Surrogate-model predictions

Calculations on Zr5Al3C (10-10) (P63/mcm) on Mg (0001) (P63/mmc) with ML-predicted r2SCAN+rVV10 yield a work of separation of 2.05 J/m².

With ML-predicted r2SCAN+rVV10, we obtain for the Ta (110)/YF3 (010) (β-YF3 type) interface (remark: this method failed a lab check: a work of adhesion's change between two substrates) a work of separation of 0.74 J/m².

Calculations on ThRh3 (100) (Pm-3m) on AlAs (100) (F-43m) with ML-predicted r2SCAN+rVV10 (remark: this method failed a lab check: work of separation) yield a work of separation of 4.18 J/m².

Calculations on the Zr (0001)/W-terminated WC (0001) (tungsten carbide type) interface with ML-predicted r2SCAN+rVV10 (remark: this method has passed no lab check, and failed one on pairs that react) yield a work of separation of 4.53 J/m².